Rough figures, taken from calculations and perturbed at random

Within approximate hybrid DFT (HSE06), the P_Si–Be_Si pair in 4H-carborundum is found to have a binding energy of the complex (EF = Ev + Eg/2, positive means attraction) of 1.07 eV.
Within approximate hybrid DFT (HSE06), Ti on Hf's site next to interstitial Li in monoclinic HfO2 (P21/c) is found to have a binding energy of the complex (neutral pair from neutral constituents, positive means attraction) of 2.16 eV.
Within approximate hybrid DFT (HSE06), migration of the arsenic interstitial in wurtzite aluminium nitride (1- charge state) is found to have a migration barrier for 3D diffusion of 1.67 eV.
The F_i–Al_Si pair in alpha-quartz silicon(IV) oxide was studied in approximate hybrid DFT (HSE06) (remark: Al_Si–F_i can rearrange into a lower defect; F_i(+1) can rearrange into a lower defect; F_i can rearrange into a lower defect), where its binding energy of the complex ((Al_Si–F_i)⁺ formed from Al_Si⁰ + F_i⁺, positive means attraction) equals 0.05 eV.